The room-temperature ML-estimated volume per atom in In2Te9Cl6 is 28.8 Å³.
The room-temperature ML-estimated volume per atom in YGe2I2 (P-3m1) is 33.3 Å³.
The room-temperature ML-estimated volume per atom in CaSrAl4O8 is 12.60 Å³.
The room-temperature ML-estimated volume per atom in Ga4BrN2S2F (Pnma) is 17.43 Å³.
The room-temperature ML-estimated volume per atom in Zn7Ag2As4I6 is 28.6 Å³.
The room-temperature ML-estimated volume per atom in Bi8S9 is 26.7 Å³.
The room-temperature ML-estimated volume per atom in Tb2CdSi4O12 (P-1) is 12.72 Å³.
The room-temperature ML-estimated volume per atom in TaSe8Cl6 is 27.0 Å³.
The room-temperature ML-estimated volume per atom in K2Zr2Zn0.04Ni0.96H12O6F12 is 11.05 Å³.
The room-temperature ML-estimated volume per atom in Nb3Tl20Te13 (Fm-3) is 31.1 Å³.
The room-temperature ML-estimated volume per atom in K2MgBr4 is 30.9 Å³.
The room-temperature ML-estimated volume per atom in Mg2CuNi4 (I4/mcm) is 13.14 Å³.